{"compound": "interface between EuSi2 and Ga2AsSb(001)", "method": "ML-DFT-r2SCAN", "interface energy [J/m²]": -0.2}
{"compound": "interface between La3Sn7 and 6H-SiC(0001)", "method": "ML-DFT-r2SCAN", "interface energy [J/m²]": 1.5}
{"compound": "interface between WIr3 and Ge(110)", "method": "ML-DFT-r2SCAN", "interface energy [J/m²]": 1.1}
{"compound": "interface between CrB and Si(111)", "method": "ML-DFT-r2SCAN", "interface energy [J/m²]": 1.7}
{"compound": "interface between BeCu and β-Ga2O3(010)", "method": "ML-DFT-r2SCAN", "interface energy [J/m²]": -0.8}
{"compound": "NiSi2 on O-terminated diamond(111)", "method": "ML-DFT-r2SCAN", "interface energy [J/m²]": -5.1}
{"compound": "YPd3 on AlN(10-10)", "method": "ML-DFT-r2SCAN", "interface energy [J/m²]": 1.7}
{"compound": "interface between Ti3SiC2 and Si(110), with interfacial As", "method": "ML-DFT-r2SCAN", "interface energy [J/m²]": 0.3}
{"compound": "interface between ScCo and AlN(10-10)", "method": "ML-DFT-r2SCAN", "interface energy [J/m²]": 1.7}
{"compound": "ZrOs on AlSb(110)", "method": "ML-DFT-r2SCAN", "interface energy [J/m²]": 0.7}
{"compound": "NiSb2 on Si(001)", "method": "ML-DFT-r2SCAN", "interface energy [J/m²]": 0.7}
{"compound": "interface between IrSn and InAlP2(110)", "method": "ML-DFT-r2SCAN", "interface energy [J/m²]": 0.6}